Approximate values: calculated results with some random noise added.

Going by approximate DFT-HSE06, the binding energy (positive if they attract) (between neutral defects) for the complex formed by a H interstitial and a C substitutional on N (H_{i}–C_{N}) in beta-trisilicon tetranitride should be 4.6 eV.
The approximate DFT-HSE06 value of the segregation energy (from the interior of Ge) for a substitutional Sn impurity (Ge or Si site) at the Ge-on-Si(001) interface (1.69×10¹⁴ per cm²) is about -0.01 eV.
If you need the upper bound on the migration barrier (in all three dimensions) for vacancy-assisted diffusion of substitutional Te on As sites in ordered zinc-blende In0.5Ga0.5As (P-4m2, 2+ charge state) (remark: The guest and the vacancy have formal charges of one sign, so they may repel, and be kept together only by the definition; In r2SCAN, at the highest saddle, a mostly filled level lies 0.22 eV above the host's conduction edge, so with that method's gap the defect may not hold this charge there), approximate DFT-r2SCAN gives 3.16 eV.
Result for the complex formed by a H interstitial and a P substitutional on Si (H_{i}–P_{Si}) in hafnon (hafnium orthosilicate) (remark: the host may rearrange around P_Si–H_i(-6); some electrons of P_Si–H_i(-6) may be the host's own; P_Si–H_i(-6) may not be converged; some electrons of P_Si(-5) may be the host's own; P_Si(-5) may not be converged), approximate DFT-HSE06 level, binding energy (positive if they attract) (P_Si(-5) + H_i(-1) → P_Si–H_i(-6)): about -0.40 eV.
Approximate DFT-HSE06 predicts the segregation energy (from the interior of Si0.75Ge0.25) for Si0.75Ge0.25 on (110) Si with In substitution for either Ge or Si at the interface (1.19×10¹⁴ per cm²) (remark: the alloy is an ordered stand-in) to be 0.06 eV.
Based on approximate r2SCAN with HSE06 band edges, the electron barrier for a PdGe contact on ZnO(10-10) (remark: this method failed its lab check) is estimated at about 0.35 eV.
Here the electron barrier for W(110) on Sc2O3(110) (bixbyite structure) is given by approximate r2SCAN+rVV10 with HSE06 band edges as 1.79 eV.
The approximate DFT-r2SCAN prediction for the shift of the band offsets (AlAs less GaAs) of B substituting for Al or Ga at the AlAs/GaAs(001) interface (1.56×10¹⁴ per cm²) is -0.01 eV.
Here the shift of the band offsets (In0.5Ga0.5As less InP) for Sb substituting for As or P at the In0.5Ga0.5As/InP(001) interface (0.72×10¹⁴ per cm²) is given by approximate DFT-r2SCAN as about 0.02 eV.
For the Hg0.125Mg0.875S0.75Se0.25/Hg0.0625Zn0.25Cd0.6875S0.0625Se0.9375 heterojunction on a (001) InP substrate, approximate HSE06 with spin–orbit coupling gives the electron barrier from the first layer into the second as about -0.71 eV.
